Estimated by a model fitted to DFT

When the Zr(0001)/Nb$_{3}$Au(100) interface is calculated with ML-estimated r2SCAN+rVV10, the interfacial work of separation is 3.95 J/m².
When Fm-3m DyH2(111) on R-3m Bi2Te3(0001) is calculated with ML-estimated r2SCAN+rVV10 (remark: this method failed a lab check: work of separation), the interfacial work of separation is 0.9 J/m².
When Ca(111) on SrO(001) (rock salt structure) is calculated with ML-estimated r2SCAN+rVV10 (remark: this method failed a lab check: a work of adhesion's change between two substrates), the interfacial work of separation is 0.78 J/m².
We ran ML-estimated r2SCAN+rVV10 on Pm-3m TmTl(111) on Fm-3m Ir(100) and found that its interfacial work of separation is 4.14 J/m².
When K(110) on BaF$_{2}$(110) (fluorite structure) is calculated with ML-estimated r2SCAN+rVV10 (remark: this method failed a lab check: a work of adhesion's change between two substrates), the interfacial work of separation is 0.4 J/m².
We ran ML-estimated r2SCAN+rVV10 on Pm-3m YAg(110) on P4/mbm KAlF4(001) (remark: this method failed a lab check: work of separation) and found that its interfacial work of separation is 0.33 J/m².
We ran ML-estimated r2SCAN+rVV10 on the Ti$_{3}$Al(10-10)/PtGe(001) interface and found that its interfacial work of separation is 3.58 J/m².
We ran ML-estimated r2SCAN+rVV10 on the hexagonal Co(10-10)/ZrB$_{2}$(11-20) interface and found that its interfacial work of separation is 3.71 J/m².
When the ZrNi$_{3}$(10-10)/Sn(101) interface is calculated with ML-estimated r2SCAN+rVV10, the interfacial work of separation is 3.04 J/m².
When the Au(111)/Ti$_{2}$C(100) interface is calculated with ML-estimated r2SCAN+rVV10, the interfacial work of separation is 2.75 J/m².
We ran ML-estimated r2SCAN+rVV10 on the VTc(111)/CuAl(001) interface and found that its interfacial work of separation is 4.54 J/m².
When Im-3m W(100) on Cc Ga2S3(010) is calculated with ML-estimated r2SCAN+rVV10 (remark: this method failed a lab check: work of separation), the interfacial work of separation is 2.28 J/m².